Compound, Theory, Remark, Result
KNbO3/PbZr0.5Sn0.5O3 on Ba0.5Sr0.5Zr0.75Ti0.25O3(001), an ML model of a dielectric-dependent hybrid + SOC, this method failed a lab check, valence-band edge of KNbO3 above that of PbZr0.5Sn0.5O3 -0.40 eV
"LaScO3/LaxY1−xScO3 (x = 0.5) heterojunction, coherently strained to (001)-oriented KNbO3", an ML model of a dielectric-dependent hybrid + SOC, this method failed a lab check, valence-band edge of LaScO3 above that of La0.5Y0.5ScO3 -0.02 eV
"β-(AlxGa1−x)2O3 (x = 0.125)/β-(AlxGa1−x)2O3 (x = 0.125) heterojunction, coherently strained to (−201)-oriented β-Ga2O3", an ML model of a dielectric-dependent hybrid + SOC, this method failed a lab check, valence-band edge of the first layer above that of the second layer 0.00 eV
LaGaO3/AgTa0.5Nb0.5O3 on LaAl0.75Lu0.25O3(001), an ML model of a dielectric-dependent hybrid + SOC, this method failed a lab check, valence-band edge of LaGaO3 above that of AgTa0.5Nb0.5O3 -0.99 eV
"β-Al0.25In0.5Ga1.25O3/β-(AlxIn1−x)2O3 (x = 0.75) heterojunction, coherently strained to (001)-oriented β-Al0.5Ga1.5O3", an ML model of a dielectric-dependent hybrid + SOC, this method failed a lab check, valence-band edge of β-Al0.25In0.5Ga1.25O3 above that of β-Al1.5In0.5O3 0.47 eV
"β-(AlxGa1−x)2O3 (x = 0.25)/β-Al1.25In0.25Ga0.5O3 heterojunction, coherently strained to (010)-oriented β-Al1.5Ga0.5O3", an ML model of a dielectric-dependent hybrid + SOC, this method failed a lab check, valence-band edge of β-Al0.5Ga1.5O3 above that of β-Al1.25In0.25Ga0.5O3 0.20 eV
"KTaxNb1−xO3 (x = 0.75)/LaAlxSc1−xO3 (x = 0.25) heterojunction, coherently strained to (001)-oriented PrScO3", an ML model of a dielectric-dependent hybrid + SOC, this method failed a lab check, valence-band edge of KTa0.75Nb0.25O3 above that of LaAl0.25Sc0.75O3 0.06 eV
"Ca0.5Pb0.5Zr0.75Hf0.25O3/PbHfxTi1−xO3 (x = 0.25) heterojunction, coherently strained to (001)-oriented SrTiO3", an ML model of a dielectric-dependent hybrid + SOC, this method failed a lab check, valence-band edge of Ca0.5Pb0.5Zr0.75Hf0.25O3 above that of PbHf0.25Ti0.75O3 0.09 eV